| Formula | Symmetry | Case | Theory | Result |
|---|---|---|---|---|
| SbAsTe2S | R3m | (11-20) surface | ML-RPBE | Ead of H using RPBE 0.58 eV |
| ScNb2N2 | R-3m | (01-15)-oriented surface | an ML model of the study of adsorption in HSE06+D4 (starting from r2SCAN's structures) | adsorption energy ΔE_O calculated with HSE06+D4 -2.88 eV |
| SrRh5As2 | Immm | (010) surface | ML-RPBE | ΔE_COOH* (RPBE) -1.33 eV |
| FeRh | R-3m | (0001)-oriented surface | an ML model of the study of adsorption in HSE06+D4 (starting from r2SCAN's structures) | adsorption energy ΔE_Cl calculated with HSE06+D4 -1.20 eV |
| FeCr22N6 | Fm-3m | (111)-oriented surface | ML-RPBE | Ead of H using RPBE -0.86 eV |
| Ag6CIn3 | P21/m | (101)-oriented surface | ML-r2SCAN | NH3 adsorption energy using the regularized-restored SCAN (r²SCAN) functional -0.67 eV |
| ScMnO4 | I41/amd | (100) surface | ML-RPBE | Ead of H using RPBE -0.93 eV |
| Nb12FeSi3 | Pmmm | (001)-oriented surface | ML-RPBE | Ead of H using RPBE -0.87 eV |
| Sb6Te8As6Pd2Au5 | C2/m | (100)-oriented surface | ML-RPBE | Ead of H using RPBE 0.14 eV |
| Y2Te3 | Fddd | (001) surface | ML-r2SCAN | CH3 adsorption energy using the regularized-restored SCAN (r²SCAN) functional 1.06 eV |
| MgCuIn | F-43m | (110) surface | an ML model of the study of adsorption in HSE06+D4 (starting from r2SCAN's structures) | adsorption energy ΔE_H calculated with HSE06+D4 -0.35 eV |
| PaB4 | P4/mbm | (100)-oriented surface | ML-RPBE | Ead of H using RPBE -0.96 eV |
| MoPd6In5 | Immm | (011) surface | an ML model of the study of adsorption in HSE06+D4 (starting from r2SCAN's structures) | adsorption energy ΔE_H calculated with HSE06+D4 -0.61 eV |
| WMnRh6 | P4/mmm | (112) surface | ML-RPBE | ΔE_CO* (RPBE) -1.78 eV |
| Co2WAl | C2/m | (010) surface | ML-RPBE | Ead of O using RPBE -1.05 eV |
| Ti3MnC | P4/nmm | (112)-oriented surface | an ML model of the study of adsorption in HSE06+D4 (starting from r2SCAN+rVV10's structures) | adsorption energy ΔE_H calculated with HSE06+D4 -1.32 eV |
| Fe3Al2Si | P-3m1 | (10-12)-oriented surface | ML-BEEF-vdW, on RPBE's structures | BEEF-vdW hydrogen adsorption energy E_ads -0.39 eV |
| CdSnAs2 | I-42d | (110)-oriented surface | an ML model of the study of adsorption in HSE06 (starting from r2SCAN+rVV10's structures) | hybrid-DFT (HSE06) adsorption energy for *O 1.39 eV |
| CuTe | Cmcm | (100)-oriented surface | an ML model of the study of adsorption in HSE06 (starting from r2SCAN's structures) | hybrid-DFT (HSE06) adsorption energy for *S 0.72 eV |
| Fe3N | C2221 | (201) surface | ML-RPBE | Ead of H using RPBE -0.55 eV |
| Ca3Zn3Co2S8 | Pmc21 | (010)-oriented surface | an ML model of the study of adsorption in HSE06 (starting from r2SCAN's structures) | ΔE_ads(CO) at the HSE06 level -0.51 eV |
| Nd5NSe4 | C2/m | (10-1)-oriented surface | ML-RPBE | Ead of N using RPBE -0.53 eV |
| Zn3BW2 | Im-3m | (111)-oriented surface | ML-RPBE | ΔE_OH* (RPBE) -0.88 eV |
| Li4In3Co2Ni6 | R-3m | (0001) surface | ML-RPBE | Ead of H using RPBE -0.45 eV |